# A fitted model's guesses for known or invented materials (not simulated directly)

We ran ML-r2SCAN on BaZn2Sb2 in I4/mmm and found that its Poisson ratio is 0.349.
We ran ML-r2SCAN on Hf3GaB3O12 in I-43d and found that its predicted minimum direct energy gap is 5.31 eV.